Predictions of a model fitted to DFT for known or invented materials (not simulated directly):

Task: estimate the ML-HSE06 on a learned potential's paths result for barium interstitial migration in BaSe (barium selenide) [P63mc] (ion charge: 2, path: the easiest).
Answer: migration energy barrier 0.59 eV